Surrogate-model predictions

As (0001)/BP (100) by ML-r²SCAN+rVV10 (remark: this method failed a lab check: work of separation) → work of separation 1.7 J m⁻²
MnPt (101)/SrPd2 (111) by ML-r²SCAN+rVV10 → work of separation 2.3 J m⁻²
P42/n Nb3Si(100) on R-3m PtCoO2(0001) by ML-r²SCAN+rVV10 → work of separation 6.1 J m⁻²
Sr2Si (001)/NdOCl (001) by ML-r²SCAN+rVV10 → work of separation 0.5 J m⁻²
Ca2Ta2O7 (110)/BaSnO3 (110) by ML-r²SCAN+rVV10 → work of separation 1.2 J m⁻²
HoHg (100)/V2C (110) by ML-r²SCAN+rVV10 → work of separation 3.6 J m⁻²
hexagonal Si3N4 (10-10)/Bi2Se3O10 (110) by ML-r²SCAN+rVV10 → work of separation 1.2 J m⁻²
ScNbO4 (010)/KAgO (110) by ML-r²SCAN+rVV10 → work of separation 0.6 J m⁻²
TiSe2 (0001)/Ta2Ni (110) by ML-r²SCAN+rVV10 → work of separation 2.5 J m⁻²
VNi3 (112)/Ni3P (110) by ML-r²SCAN+rVV10 → work of separation 4 J m⁻²
I-4 Zr3Te(110) on P-6m2 NbN(10-10) by ML-r²SCAN+rVV10 → work of separation 3.8 J m⁻²
NiSb (0001)/LaCd (110) by ML-r²SCAN+rVV10 → work of separation 2.8 J m⁻²
Co(0001) on Sr-ended SrHfO3(010) (orthorhombic perovskite structure) by ML-r²SCAN+rVV10 (remark: this method failed a lab check: a work of adhesion's change between two substrates) → work of separation 1.3 J m⁻²
Imm2 Cu2GeTe3(121) on Pm-3m TaIr3(111) by ML-r²SCAN+rVV10 → work of separation 2.5 J m⁻²
Hf2Si (101)/VNi3 (001) by ML-r²SCAN+rVV10 → work of separation 4.1 J m⁻²
tetragonal MoO2 (100)/Ba2ZnN2 (101) by ML-r²SCAN+rVV10 (remark: this method failed a lab check: work of separation) → work of separation 1 J m⁻²
MnF2 (100)/RbO (011) by ML-r²SCAN+rVV10 → work of separation 0.4 J m⁻²
SrSn (010)/AuSn (10-11) by ML-r²SCAN+rVV10 → work of separation 1.4 J m⁻²
CoSn (0001)/Ba2PdF6 (100) by ML-r²SCAN+rVV10 (remark: this method failed a lab check: work of separation) → work of separation 0.8 J m⁻²
PtGe (101)/YB2 (10-11) by ML-r²SCAN+rVV10 → work of separation 2.6 J m⁻²
PdTe (0001)/ZrS3 (001) by ML-r²SCAN+rVV10 (remark: this method failed a lab check: work of separation) → work of separation 0.6 J m⁻²
Ti2O (10-10)/VN (100) by ML-r²SCAN+rVV10 → work of separation 4.7 J m⁻²
In (101)/Ti4O5 (101) by ML-r²SCAN+rVV10 → work of separation 2.3 J m⁻²
KCl (110)–Ag (111) interface by ML-r²SCAN+rVV10 (remark: this method failed a lab check: a work of adhesion's change between two substrates) → work of separation 0.4 J m⁻²
InTe (111)/TiSi2 (111) (Fddd) by ML-r²SCAN+rVV10 → work of separation 1.1 J m⁻²
Nb4N5 (100)/Mo (110) by ML-r²SCAN+rVV10 → work of separation 3.2 J m⁻²
Ru (10-11)/IrF3 (01-12) by ML-r²SCAN+rVV10 (remark: this method failed a lab check: work of separation) → work of separation 2 J m⁻²
Mo2C (101)/ScAl3 (110) by ML-r²SCAN+rVV10 → work of separation 4 J m⁻²
P63/mmc Hf(0001) on P4/mmm CuAu(101) by ML-r²SCAN+rVV10 → work of separation 3.9 J m⁻²
hexagonal MoTe2 (0001)/TbVO4 (100) by ML-r²SCAN+rVV10 → work of separation 0.4 J m⁻²
Ti-terminated PbTiO3 (100)–Y (0001) interface by ML-r²SCAN+rVV10 (remark: this method failed a lab check: a work of adhesion's change between two substrates) → work of separation 2.9 J m⁻²
P63mc BeO(10-10) on Fm-3m Mg2Si(110) by ML-r²SCAN+rVV10 → work of separation 1.3 J m⁻²